{"compound": "a-Bi₀.₅₄Zr₀.₄Ta₀.₀₆O₁.₇₆", "method": "ML-r2SCAN with HSE06's shift", "remark": "a learned potential made the glass; this method failed a lab check", "predicted Tauc gap [eV]": 3.6}